Q: What does ML-r2SCAN give for erbium hydroxide (Er(OH)₃) [P6₃/m]?
A: The high-frequency dielectric constant ε∞ is 3.17.

Q: What does ML-HSE06 + SOC give for the junction between GaN and Al₀.₉₃₇₅In₀.₀₆₂₅N, strained to Al₀.₉₃₇₅Ga₀.₀₆₂₅N (0001) (remark: this method failed a lab check)?
A: The valence band offset (GaN relative to Al₀.₉₃₇₅In₀.₀₆₂₅N) is 0.74 eV.

Q: What does ML-r2SCAN give for Mn₃Zn₇CuRh₆ [I4₁/amd]?
A: The bulk modulus K is 163 GPa.

Task: estimate the ML-HSE06 + SOC result for the junction between Al₀.₆₈₇₅Ga₀.₃₁₂₅As and Zn₀.₁₂₅Cd₀.₄₃₇₅Mg₀.₄₃₇₅S, strained to Al₀.₈₁₂₅Ga₀.₁₈₇₅P (001) (remark: this method failed a lab check).
Answer: valence band offset (Al₀.₆₈₇₅Ga₀.₃₁₂₅As relative to Zn₀.₁₂₅Cd₀.₄₃₇₅Mg₀.₄₃₇₅S) 1.69 eV

Task: estimate the ML-r2SCAN+rVV10 result for BaCaPdAl [R3m].
Answer: Drude plasma frequency 3.44 eV

Task: estimate the ML-r2SCAN+rVV10 result for R-3m SrCN2(01-12) on Fddd SrN6(011) (remark: this method failed a lab check).
Answer: work of separation 0.64 J m-2

Task: estimate the ML-r2SCAN+rVV10 result for AgHg2GaS4 [I-42m].
Answer: isotope-pure κph at T = 300 K, averaged over directions (BTE, r2SCAN) 0.42 W/m-K

Task: estimate the ML-r2SCAN with HSE06 band edges result for substitutional C on the O site (C_O) in scandium oxysulfide (Sc₂O₂S) [P6₃/mmc] (remark: further charges may be stable).
Answer: (1−/0) defect level above the top of the valence band 1.31 eV

Q: What does ML-r2SCAN+rVV10 give for a-AlHfSrON (29.4 at.% Al, 7.6 at.% Hf, 5 at.% Sr, 45.2 at.% O and 12.8 at.% N) (remark: a learned potential made the glass)?
A: The formation energy per atom is -2.87 eV per atom.

Q: What does ML-HSE06 + SOC give for In0.5625Al0.125Ga0.3125As/AlAs0.25Sb0.75 on InP(110) (remark: this method failed a lab check)?
A: The conduction band offset (AlAs₀.₂₅Sb₀.₇₅ relative to In₀.₅₆₂₅Al₀.₁₂₅Ga₀.₃₁₂₅As) is 0.66 eV.

Q: What does ML-r2SCAN give for the germanium–yttrium anti-site defect pair in yttrium oxyorthogermanate (Y₂GeO₅) [C2/c] (charge: 0)?
A: The formation energy of a pair of neighbouring anti-site defects is 3.29 eV.

Q: What does ML-r2SCAN give for a dilute Pt solute in Ir [Fm-3m]?
A: The enthalpy of dissolution of the solute from its elemental form is 0.26 eV.